README: all listed values are machine-learned estimates of what the stated method would give and should not be cited as calculations or measurements. Some random noise has been added.

Estimated total binding energy (neutral cluster relative to all its separate neutral parts, positive if bound) for a cluster of one P and three S substituted next to a vacancy in Si (Fd-3m) (ML-HSE06): about 10.21 eV.
The ML-HSE06 prediction for the pair binding energy (neutral charge states, negative if unbound) of a single La atom replacing Si directly beside one Zn atom in an interstitial position in Si is 2.6 eV.
Modelling a defect pair in SiGe, ordered as zinc blende (the real alloy is random) with an extra Sc atom between lattice sites next to Bi on the Si sublattice with ML-HSE06, one finds that the binding energy (separated minus paired, all defects neutral) is about 0.5 eV.
The table lists the ML-HSE06 pairwise binding energy for Pt substituting for Ge paired with the Fe_Ge substitutional defect at nearest-neighbour distance in SiGe (F-43m) (remark: all defects neutral) as 0.7 eV.
The ML-HSE06 data give the neutral-state binding energy for a defect pair in Si with C at a site normally held by Si next to a single Pt interstitial as 0.6 eV.
With exchange and correlation described by ML-HSE06, the binding energy (separated minus paired, all defects neutral) for a defect pair in Si (Fd-3m) with the Au_i defect next to Mo on the Si sublattice is 3.2 eV.
Question: For one O atom in place of a host Ge atom as a nearest neighbour of In on the Ge sublattice in SiGe (F-43m), what is the neutral-state binding energy in ML-HSE06? Answer: 1.2 eV.
We consider the Pd interstitial added to a monovacancy with two Mg substituted in its first shell in Ge (Fd-3m) (remark: all defects neutral), for which the ML-HSE06 stepwise interstitial binding energy is 1.69 eV.
The ML-HSE06 data give the pair binding energy for Ca at a site normally held by Ge as a nearest neighbour of a vacant lattice site in germanium (remark: all defects neutral) as about 2.8 eV.
As for Fe occupying one Ge site adjacent to a single Au atom replacing Ge in SiGe (remark: all defects neutral), the binding energy with ML-HSE06 comes out at 0.6 eV.
Entry for the dopant-decorated vacancy CGa2V in silicon: ML-HSE06 total association energy (energy released when the vacancy and all dopants come together, all species neutral) = 2.8 eV.
For one Ru atom in an interstitial position held at the Se4V cluster in Ge (remark: all defects neutral), ML-HSE06 gives the stepwise interstitial binding energy as 1.2 eV.
For a system consisting of Pd at an interstitial site attached to a cluster of one Sn substituted next to a vacancy in silicon (remark: all defects neutral), the ML-HSE06 stepwise interstitial binding energy is 3.2 eV.
We report the ML-HSE06 neutral-state binding energy for the O_Si substitutional defect in the first coordination shell of the O interstitial in SiGe (F-43m) as 1.56 eV.
For the binding energy for Sc on the Si sublattice and Co at a site normally held by Si in adjacent positions in the SiGe lattice (remark: all defects neutral), the ML-HSE06 value is 0.55 eV.
Modelling an extra H atom between lattice sites bound to a vacancy decorated with two C on adjacent substitutional sites in germanium (remark: all defects neutral) with ML-HSE06, one finds that the stepwise interstitial binding energy is 3.49 eV.
The short answer is that the ML-HSE06 defect-pair binding energy for a pair of adjacent defects in germanium comprising Sr occupying one Ge site and Cr occupying one Ge site (remark: all defects neutral) is 2.10 eV.
